Crystal; Symmetry; System; Theory; Remark; Result
Sr3AgZn8; R3m; -; ML-r²SCAN; -; plasmonic quality factor −ε1/ε2 at 633 nm 0.8
Co7ErO12; I4_1/acd, No. 142; -; ML-r2SCAN+U; 4f moments left out; highest magnetic moment on any atom 2.3 μB
BaCrO5P; C2/c, No. 15; at 300 kelvin; ML-r2SCAN+U; -; median phonon lifetime (heat-carrying modes) 4.0 ps
CuGeTi; P4/nmm, No. 129; -; ML-r²SCAN; -; worst-axis ρ0λ 21 ×10⁻¹⁶ Ω m²